formula & symmetry & method & ħω_p [eV] \\
\hline
TaW$_{6}$Cr & P4/mmm & ML-r2SCAN meta-GGA & 5.8 \\
BaSmMn$_{2}$O$_{6}$ & Pmc2$_{1}$ & ML-r²SCAN+U & 2.8 \\
Ga$_{4}$ZnIn$_{4}$ & I4/mmm & ML-r2SCAN meta-GGA & 8.9 \\
SrBa$_{12}$Sn$_{6}$ & Im$\bar{3}$ & ML-r2SCAN meta-GGA & 0.7 \\